Every entry in this file is a machine-learned estimate of what the listed functional would return, not a calculated or measured result. Some random noise has been added.

The work of separation (relaxed separated slabs minus the joined interface, per unit area, with the impurity on its preferred side) that estimated DFT (r2SCAN) assigns to an overlayer of Nb(110) on Pb-ended PbTiO₃(100) (tetragonal perovskite structure) with B at a dose of 4.6e14 cm^-2 at the buried interface (remark: not checked against measurements) is about 1.5 J m⁻².
Entry for a substitutional indium atom paired with vanadium in an interstitial position in silicon: estimated hybrid DFT (HSE06) binding energy of the complex for neutral pair from neutral constituents (energy released on pairing) = 1.85 eV.
With the estimated hybrid DFT (HSE06) functional, the binding energy (positive if they attract) (between neutral defects) for a H-for-Ge substitution neighboring an interstitial Pd atom in zinc blende Si$_{0.5}$Ge$_{0.5}$ (ordered alloy) works out to about 3.0 eV.
Going by estimated hybrid DFT (HSE06), the pairing energy for neutral defects (positive means attraction) for Li on Si's site next to interstitial Cr in zinc-blende SiGe (F-43m, an ordered alloy) should be 2.2 eV.
The estimated r2SCAN+rVV10 functional places the work of separation (relaxed separated slabs minus the joined interface, per unit area, with the impurity on its preferred side) for a film of Sb(0001) on TiSi₂(111) (C54 structure) with Cr at a coverage of 1.43 ML at the interface (remark: this method has passed no lab check, and failed one on pairs that react) at 1.99 J m⁻².
When substitutional Be in the interfacial region of ErSi/Si(110) (remark: an idealized interface) is treated with estimated DFT (r2SCAN), the solute segregation energy (energy with the dopant at its preferred interface site less that with it in the semiconductor) is -1.6 eV.
The short answer is that the estimated DFT (r2SCAN) segregation energy (final minus initial energy as the dopant leaves the semiconductor interior for the best interface site) for interstitial Cr at the interface of TiSi on Ge(110) (remark: an idealized interface) is -2.7 eV.
The estimated hybrid DFT (HSE06) functional places the Eb (energy released on pairing) for neutral pair from neutral constituents for Sr on Si's site next to interstitial N in diamond cubic Si (Fd-3m) at about 2.24 eV.
What does estimated r2SCAN+rVV10 give for the work of separation of Au(111)/Re-ended ReB₂(0001) (rhenium diboride structure) with 11.8 atoms of F per square nanometre between film and substrate (remark: this method has passed no lab check, and failed one on pairs that react)? 0.2 J m⁻².
If estimated hybrid DFT (HSE06) is used for the Nb_Ca–Au_i complex in fluorite calcium difluoride, the resulting E_bind for neutral defects (positive if bound) is 4.1 eV.
The binding energy (positive if they attract) (between neutral defects) that estimated hybrid DFT (HSE06) assigns to the lithium–sodium complex (Li<sub>Ge</sub>–Na<sub>i</sub>) in zinc-blende SiGe (F-43m, ordered alloy structure) is 2.3 eV.
Next is a monovacancy with one Bi and three Mg substituted in its first shell in silicon-I, where estimated hybrid DFT (HSE06) puts the cluster binding energy (isolated neutral vacancy and dopants minus the neutral cluster) at 7.00 eV.
Q: What is the estimated DFT (r2SCAN) best-site segregation energy for a single Al atom replacing Si at the boundary between Si(001) and a film of Gd (remark: an idealized interface)? A: about -0.9 eV.
Turning to Pd(001) on HfO₂(1̄11) (baddeleyite structure) with 0.94 ML of Si between them (remark: this method failed a lab check: a work of adhesion's change between two substrates), the estimated r2SCAN+rVV10 relaxed work of separation (cost per unit area of detaching the film, with the impurity on the more favourable face) amounts to about 1.32 J m⁻².
Density functional theory with estimated DFT (r2SCAN) puts the segregation energy (best interface site versus semiconductor bulk, negative values favour pile-up) for a single Fe interstitial where Er₅Si₃ meets Si(001) (remark: an idealized interface) at about -1.42 eV.
Here the relaxed work of separation (impurity left on the energetically preferred surface) for NiAl(110)/CoSi₂(110) (fluorite structure) with 1.3e15 S atoms per square centimetre between film and substrate (remark: not checked against measurements) is given by estimated DFT (r2SCAN) as 0.5 J m⁻².
